Formula & Space group & Theory & Estimated band gap [eV] \\
\hline
Sr2TiNb8Tl2Si2O21 & P-1 & ML-r2SCAN meta-GGA & 0.33 \\